Machine-learning estimates, not calculations

SeO2(100) with an Al(111) overlayer by surrogate r2SCAN+rVV10 (remark: this method failed a lab check: work of separation) -> work of separation 2.03 J m-2
Al(110) with a RuO2(110) overlayer by surrogate r2SCAN+rVV10 -> work of separation 3.39 J m-2
AgMg(110)/Sn-ended CaSnO3(010) (orthorhombic perovskite type) stack by surrogate r2SCAN+rVV10 (remark: this method failed a lab check: a work of adhesion's change between two substrates) -> work of separation 2.08 J m-2
C2/c Ta6S(001) on Pnma NiGe(101) by surrogate r2SCAN+rVV10 -> work of separation 4.72 J m-2